| Formula | Symmetry | Case | Theory | Remark | Result |
|---|---|---|---|---|---|
| YIr contact on ZnSe (110) | - | - | ML-r2SCAN | - | interface energy -0.69 J/m² |
| Bi$_2$GeO$_5$ (110)/WO$_3$ (001) heterojunction | - | - | ML-r2SCAN+rVV10 with HSE06 band edges | - | valence offset (film less substrate) 1.32 eV |
| Au(001) on Ca-ended CaZrO3(010) (orthorhombic perovskite structure) | - | - | ML-r2SCAN+rVV10 | this method failed a lab check | work of separation 0.93 J/m² |
| triclinic C$_{16}$H$_{13}$N$_3$Se | P$\bar{1}$ | - | ML-HSE06 | - | predicted band gap 3.02 eV |
| BiOI monolayer/Ir (111) | - | - | ML-r2SCAN+rVV10 with HSE06 band edges | this method failed a lab check | electron barrier -0.29 eV |
| tetragonal YSb$_2$O$_4$Cl | P42$_1$2 | (001) surface | ML-r2SCAN | - | ionization energy 6.50 eV |
| Rb4SrI6 | R-3c | (10-10) surface | ML-r2SCAN+rVV10 | - | surface energy 0.21 J/m2 |
| triclinic Mg$_2$VN$_3$ | P$\bar{1}$ | - | ML-r2SCAN | - | static permittivity 16.1 |
| YCoAs | Pnma | - | ML-HSE06 | - | predicted band gap 0.00 eV |
| LiIn3As6S5 | P63/m | - | ML-r2SCAN+rVV10 | - | predicted band gap 1.01 eV |
| rhombohedral MgTi$_3$MnO$_8$ | R3m | - | ML-r2SCAN+U | - | bulk modulus 155 GPa |
| NaTa0.25Nb0.75O3/AgTa0.25Sb0.75O3 on SrTiO3(001) | - | - | an ML model of a dielectric-dependent hybrid with spin–orbit coupling | this method failed a lab check | electron barrier from the first layer into the second -0.70 eV |
| amorphous Si$_{66}$C$_6$N$_3$H$_{25}$ (ρ = 2.205 g/cm³) | - | - | ML-r2SCAN+rVV10 | a learned potential made the glass | Young's modulus 95 GPa |
| Sr2AlGeP | P21/m | Ge vacancy | ML-r2SCAN+rVV10 with HSE06 band edges | further charges may be stable | transition level above valence band (+1/0) 0.56 eV |
| SrTeO4 | P21/c | at 300 K | ML-r2SCAN | - | isotopically pure lattice thermal conductivity 2.36 W/(m K) |
| In0.4375Al0.5625As/In0.9375Ga0.0625As0.25P0.75 on InP(001) | - | - | ML-HSE06 with spin–orbit coupling | this method failed a lab check | electron barrier from the first layer into the second -0.43 eV |
| tetragonal LiCuBeSiO$_4$ | I$\bar{4}$ | - | ML-r2SCAN+rVV10 | - | mean electron mass 0.54 m_e |
| Fr2ReBr6 | Fm-3m | - | ML-r2SCAN+rVV10 | - | mean electron mass 2.49 m_e |
| amorphous SiO$_2$/HfO$_2$ with a mixed-oxide dipole layer (50% Al, 50% P) | - | - | ML-r2SCAN | a learned potential made the glass; this method failed a lab check; the HfO2 is largely crystalline | threshold shift -0.103 V |
| V$_3$Rh contact on ZnTe (110) | - | - | ML-r2SCAN with HSE06 band edges | this method failed a lab check | electron barrier 0.99 eV |
| LaAl0.25Sc0.75O3/KNbO3 on KNbO3(001) | - | - | an ML model of a dielectric-dependent hybrid with spin–orbit coupling | this method failed a lab check | hole barrier from the first layer into the second -0.09 eV |
| BaGeF$_6$ (11$\bar{2}$0) contacted by Cu$_2$GeTe$_3$ (101) | - | - | ML-r2SCAN+rVV10 with HSE06 band edges | this method failed a lab check | electron barrier 2.42 eV |
| amorphous W83Al17 oxide | - | - | ML-r2SCAN with HSE06's shift | a learned potential made the glass; this method failed a lab check | predicted Tauc gap 4.10 eV |
| cubic ZrO$_2$ (111)/ZnSb (100) heterojunction | - | - | ML-r2SCAN+rVV10 with HSE06 band edges | - | valence offset (film less substrate) -3.51 eV |